Estimates from a network trained on simulations.

| Compound | Symmetry | Method | Energy of formation [eV per atom] |
|---|---|---|---|
| C5 Hf2 Se4 | R-3m | ML-HSE06 | -0.4 |